orthorhombic Pd3CoO6 in Cmmm, no. 65
functional: ML-r2SCAN+U
hole eff. mass: 1.56 mₑ

orthorhombic SrEr2Te in Cmcm, no. 63
functional: ML-r2SCAN meta-GGA
bulk modulus B0: 41.3 GPa

tetragonal Pd2Mg in I4/mmm, no. 139, (110) surface
functional: ML-r2SCAN meta-GGA
r2SCAN-calculated adsorption energy E_ads for CO: -1.69 eV

amorphous HfO2–ZrO2–CaO–La2O3 (50.3 mol% HfO2, 21.4 mol% ZrO2, 21.4 mol% CaO, 7 mol% La2O3)
functional: ML-r2SCAN+rVV10
remark: a learned potential made the glass
elastic modulus: 116 GPa

monoclinic Sr5S2N6 in C2/m, no. 12, iron on the strontium site
functional: ML-HSE06 hybrid DFT
remark: further charges may be stable
charge-state transition level (0/-) referenced to the VBM: 1.80 eV

orthorhombic BiTlAg2 in Pbcm, no. 57
functional: ML-r2SCAN+rVV10
predicted bandgap: 0.00 eV

amorphous S47Si35Ge18
functional: ML-r2SCAN with HSE06's shift
remark: a learned potential made the glass; this method failed a lab check
predicted optical band gap (Tauc): 1.61 eV

cubic Zn3Pd4Rh in Im-3m, no. 229, (111) surface
functional: ML-r2SCAN meta-GGA
surface formation energy: 1.69 J/m²

monoclinic GaYNaSbO6 in Pc, no. 7, (011) surface, from the bulk band edges
functional: ML-HSE06 hybrid DFT
ionisation energy: 7.16 eV

orthorhombic Al3Pt2Ca3 in Cmcm, no. 63, neutral calcium monovacancy, Ca-rich growth conditions
functional: ML-r2SCAN meta-GGA
formation energy E_f: 2.12 eV

niobium(110)/scheelite-structured lead tungstate (101)
functional: ML-r2SCAN+rVV10
remark: this method failed a lab check
work of separation: 1.36 J/m²

monoclinic Zn3Mn2Sb4 in P21, no. 4, (10-1) surface
functional: ML-r2SCAN+rVV10
surface formation energy: 0.65 J/m²